Surrogate-model predictions

compound; symmetry; system; functional; remark; trap level E_t − E_v (2-/4-) [eV]
theta-Al2O3; C2/m; As on Al's site next to As on Al's site; ML-predicted DFT-HSE06; shallow levels aren't counted; 6.49